Estimates for ideal, clean interfaces

indium monotelluride (110) [Fm3̄m] on a Sr₂GeSe₄(010) [Ama2] substrate by estimated r²SCAN+rVV10 (remark: this method failed a lab check: work of separation) → work of separation 0.52 J/m²